GaSbO4 in P2/m, #10 by ML-r²SCAN+rVV10 → directionally averaged lattice thermal conductivity κ_l at 300 K for a monoisotopic composition (Peierls–Boltzmann equation, r2SCAN) 24.6 W m⁻¹ K⁻¹
Pmc2_1 ScAlN2(110) [wurtzite (10-10)]/R-3c LaAlO3(01-12) junction by ML-r²SCAN+rVV10 with HSE06 band edges → valence band offset (ScAlN2 relative to LaAlO3) 1.01 eV
NbCo2Ga on InAlAs2(001) by ML-r²SCAN with HSE06 band edges (remark: this method failed a lab check) → E_c − E_F at the interface 0.47 eV
Mn in P4_132, #213, scandium dissolved at low concentration by ML-r2SCAN → solution energy referenced to the solute's elemental chemical potential 0.10 eV
Ag2Sc3SbTe4 in R-3m, #166 by ML-r²SCAN+rVV10, quasi-harmonic to first order → direction-averaged linear expansion coefficient α_L(300 K) computed with the r2SCAN functional 17.2 ppm/°C
barium neodymium zinc oxide BaNd2ZnO5 in I4/mcm, #140 by ML-HSE06 (remark: 4f levels left out) → predicted bandgap 4.66 eV
SiTiYOxNy glass (Si:Ti:Y = 87:10:3, O:N = 69:31) by ML-r2SCAN (remark: a learned potential made the glass) → predicted electronic gap counting tail states 2.10 eV
Ba2B14Pb7S31 in Pmm2, #25 by ML-r²SCAN+rVV10 (remark: without LO-TO splitting) → highest phonon wavenumber at q = 0 (without LO–TO splitting) 943 cm^-1
intermetallic Zr3NbCo8 in R3m, #160, (0001)-oriented surface by ML-r2SCAN → work function Φ 3.69 eV
PdIn/ZnTe(001) by ML-r2SCAN → specific interfacial energy 0.77 J/m2
Lu3Si5 on AlN(000-1) by ML-r²SCAN with HSE06 band edges (remark: this method failed a lab check) → E_c − E_F at the interface 1.79 eV
potassium thallium telluride KTlTe2 in P2/m, #10 by ML-r²SCANh → low-frequency dielectric constant 15.3